Properties predicted by machine learning for materials that may not exist

Formula & Functional & Schottky barrier Φ$_n$ [eV] \\
\hline
Pt$_3$Sn(111) on quartz-type GeO$_2$(0001) & ML-r²SCAN+rVV10 with HSE06 band edges & 0.8 \\
Co(0001) on Y$_2$Si$_2$O$_7$(110) & ML-r²SCAN+rVV10 with HSE06 band edges & 2.5 \\
Rh(111) on AlN(11$\bar{2}$0) & ML-r²SCAN+rVV10 with HSE06 band edges & 3.3 \\
Sb(0001) on corundum-type Al$_2$O$_3$(11$\bar{2}$0) & ML-r²SCAN+rVV10 with HSE06 band edges & 3.3 \\
Pb(001) on LiTaO$_3$(11$\bar{2}$0) & ML-r²SCAN+rVV10 with HSE06 band edges & 0.9 \\
Ga(010) on ZnF$_2$(100) & ML-r²SCAN+rVV10 with HSE06 band edges & 1.2 \\
Al(001) on Li$_2$O(111) & ML-r²SCAN+rVV10 with HSE06 band edges & 5.0 \\
Au(111) on Ca-terminated CaSnO$_3$(010) & ML-r²SCAN+rVV10 with HSE06 band edges & 1.6 \\
Ni(111) on ZnWO4(010) (wolframite structure) & ML-r²SCAN+rVV10 with HSE06 band edges & 0.6 \\
Pt(111) on Ta$_3$N$_5$(110) & ML-r²SCAN+rVV10 with HSE06 band edges & 0.9 \\
Au(001) on CaTiO$_3$(100) & ML-r²SCAN+rVV10 with HSE06 band edges & 0.6 \\
Ir(111) on NaCl(001) (rock salt structure) & ML-r²SCAN+rVV10 with HSE06 band edges & 3.6 \\